Calculated results with some random noise added

Formula	System	Method	Reaction energy gain for Hf_Zr(0) + Nb_Zr(-1) → Hf_Zr–Nb_Zr(-1) [eV]
monoclinic ZrO2	one Nb atom in place of a host Zr atom adjacent to Hf on the Zr sublattice	approximate HSE06	0.23